Estimates for ideal, clean interfaces

Calculations on HfSiS (001) (P4/nmm) on a NbRh3 (100) (Pm-3m) substrate with ML-estimated r²SCAN+rVV10 yield a work per unit area to separate the interface into two free surfaces of 2.25 J m⁻².
With ML-estimated r²SCAN+rVV10, we obtain for Fe (110) (Im-3m) on a PbSe (111) (Fm-3m) substrate (remark: this method failed a lab check: work of separation) a work per unit area to separate the interface into two free surfaces of 0.78 J m⁻².
Calculations on Pm-3m YPd3(100) on P-6m2 MoP(10-10) with ML-estimated r²SCAN+rVV10 yield a work per unit area to separate the interface into two free surfaces of 3.26 J m⁻².
Calculations on Pd4S (100) (P-42_1c) on a MnPd (101) (P4/mmm) substrate with ML-estimated r²SCAN+rVV10 yield a work per unit area to separate the interface into two free surfaces of 3.34 J m⁻².
Calculations on Y(0001) on LiGaO2(010) (β-NaFeO2 structure) with ML-estimated r²SCAN+rVV10 (remark: this method failed a lab check: a work of adhesion's change between two substrates) yield a reversible work per unit area to separate the interface into two free surfaces of 2.7 J m⁻².
Calculations on In (101) in contact with diamond-structured C (111) with ML-estimated r²SCAN+rVV10 (remark: this method failed its lab check) yield a reversible work per unit area to separate the interface into two free surfaces of 0.55 J m⁻².
With ML-estimated r²SCAN+rVV10, we obtain for MoP (10-10) (P-6m2) on a Ta2Te3 (20-1) (C2/m) substrate a work per unit area to separate the interface into two free surfaces of 0.46 J m⁻².
Calculations on Mo3B2 (201) (P4/mbm) on a TiNiSn (100) (F-43m) substrate with ML-estimated r²SCAN+rVV10 (remark: this method failed a lab check: work of separation) yield a work per unit area to separate the interface into two free surfaces of 3.57 J m⁻².